Machine-learning estimates, not calculations

Pm-3m CoAl(110) on Cmcm TiSi2(001) / ML-estimated r2SCAN+rVV10 / work per unit area to separate the interface into two free surfaces: 3.3 J m⁻²
Pmn21 WTe2(001) on P63/mmc ZrNi3(10-11) / ML-estimated r2SCAN+rVV10 / work per unit area to separate the interface into two free surfaces: 1.85 J m⁻²
orthorhombic LaFeO₃(110) covered by hexagonal Ru(0001) / ML-estimated r2SCAN+rVV10 (remark: this method failed a lab check: work of separation) / work per unit area to separate the interface into two free surfaces: 1.46 J m⁻²
cubic InSb(110) covered by tetragonal NbP(001) / ML-estimated r2SCAN+rVV10 (remark: this method failed a lab check: work of separation) / work per unit area to separate the interface into two free surfaces: 2.4 J m⁻²
Mg(0001) bonded to ZrSi₂(001) / ML-estimated r2SCAN+rVV10 (remark: this method has passed no lab check, and failed one on pairs that react) / reversible work per unit area to separate the interface into two free surfaces: 1.89 J m⁻²
rhombohedral Pd₂₀Te₇(11-20) covered by tetragonal FePt(001) / ML-estimated r2SCAN+rVV10 / work per unit area to separate the interface into two free surfaces: 3.42 J m⁻²
trigonal BaSb₂O₆(10-12) covered by tetragonal ZnGa₂Se₄(100) / ML-estimated r2SCAN+rVV10 / work per unit area to separate the interface into two free surfaces: 0.69 J m⁻²
tetragonal Nb₃B₂(100) covered by tetragonal Ta₃B₂(100) / ML-estimated r2SCAN+rVV10 / work per unit area to separate the interface into two free surfaces: 8.09 J m⁻²
trigonal SrMg₂As₂(0001) covered by hexagonal Re(0001) / ML-estimated r2SCAN+rVV10 (remark: this method failed a lab check: work of separation) / work per unit area to separate the interface into two free surfaces: 2.04 J m⁻²
hexagonal Ti(10-11) covered by tetragonal Sn(100) / ML-estimated r2SCAN+rVV10 / work per unit area to separate the interface into two free surfaces: 2.96 J m⁻²
cubic Nb₃Sn(110) covered by hexagonal Ti₂GaC(0001) / ML-estimated r2SCAN+rVV10 / work per unit area to separate the interface into two free surfaces: 3.94 J m⁻²
tetragonal TiAl₃(101) covered by tetragonal Mo₅Si₃(100) / ML-estimated r2SCAN+rVV10 / work per unit area to separate the interface into two free surfaces: 3.95 J m⁻²
orthorhombic FeAl₆(100) covered by cubic HfRu(110) / ML-estimated r2SCAN+rVV10 / work per unit area to separate the interface into two free surfaces: 3.45 J m⁻²
tetragonal FePt(001) covered by rutile RuO₂(101) / ML-estimated r2SCAN+rVV10 / work per unit area to separate the interface into two free surfaces: 3.61 J m⁻²
cubic ScPtSb(110) covered by cubic CoSi₂(111) / ML-estimated r2SCAN+rVV10 (remark: this method failed a lab check: work of separation) / work per unit area to separate the interface into two free surfaces: 2.12 J m⁻²
cubic GeTe(110) covered by monoclinic TaSe₃(001) / ML-estimated r2SCAN+rVV10 (remark: this method failed a lab check: work of separation) / work per unit area to separate the interface into two free surfaces: 0.41 J m⁻²
Pt(001) bonded to Na₂O(111) / ML-estimated r2SCAN+rVV10 (remark: this method failed a lab check: a work of adhesion's change between two substrates) / reversible work per unit area to separate the interface into two free surfaces: 0.84 J m⁻²
Pm-3m ErMg(111) on Ccce AuSn4(010) / ML-estimated r2SCAN+rVV10 / work per unit area to separate the interface into two free surfaces: 2.52 J m⁻²
I4/mmm TiGa3(001) on Pm-3n W(100) / ML-estimated r2SCAN+rVV10 / work per unit area to separate the interface into two free surfaces: 4.64 J m⁻²
R3m MoS2(0001) on R-3m Sr2NI(0001) / ML-estimated r2SCAN+rVV10 / work per unit area to separate the interface into two free surfaces: 0.16 J m⁻²
fcc Pt(100) covered by tetragonal Zr₂Ni(101) / ML-estimated r2SCAN+rVV10 / work per unit area to separate the interface into two free surfaces: 6.07 J m⁻²
ferroelectric orthorhombic ZrO₂(100) covered by NaTl-type LiGa(111) / ML-estimated r2SCAN+rVV10 (remark: this method failed a lab check: work of separation) / work per unit area to separate the interface into two free surfaces: 1.12 J m⁻²
tetragonal AlInP₂(112) [zincblende (110)] covered by tetragonal SnO₂(100) / ML-estimated r2SCAN+rVV10 / work per unit area to separate the interface into two free surfaces: 1.52 J m⁻²
hexagonal MoSe₂(0001) covered by hexagonal PdTe(10-10) / ML-estimated r2SCAN+rVV10 (remark: this method failed a lab check: work of separation) / work per unit area to separate the interface into two free surfaces: 0.31 J m⁻²
cubic CuCl(110) covered by tetragonal CuAu(110) / ML-estimated r2SCAN+rVV10 (remark: this method failed a lab check: work of separation) / work per unit area to separate the interface into two free surfaces: 0.96 J m⁻²
cubic SrTiO₃(110) covered by tetragonal SnO₂(110) / ML-estimated r2SCAN+rVV10 / work per unit area to separate the interface into two free surfaces: 1.18 J m⁻²
monoclinic CuAl(11-2) covered by cubic ScAl₃(100) / ML-estimated r2SCAN+rVV10 / work per unit area to separate the interface into two free surfaces: 2.7 J m⁻²
fcc Cu(100) covered by orthorhombic BaAg₂(011) / ML-estimated r2SCAN+rVV10 / work per unit area to separate the interface into two free surfaces: 1.87 J m⁻²
Pm-3m TmIn3(111) on P-3m1 La2O2S(0001) / ML-estimated r2SCAN+rVV10 (remark: this method failed a lab check: work of separation) / work per unit area to separate the interface into two free surfaces: 0.9 J m⁻²
monoclinic CoGe(001) covered by C15 NdPt₂(100) / ML-estimated r2SCAN+rVV10 / work per unit area to separate the interface into two free surfaces: 3.35 J m⁻²
Co(0001) bonded to LaScO₃(001) / ML-estimated r2SCAN+rVV10 (remark: this method failed a lab check: a work of adhesion's change between two substrates) / reversible work per unit area to separate the interface into two free surfaces: 1.54 J m⁻²
Ti(0001) bonded to WO₂(100) / ML-estimated r2SCAN+rVV10 (remark: this method has passed no lab check, and failed one on pairs that react) / reversible work per unit area to separate the interface into two free surfaces: 3.79 J m⁻²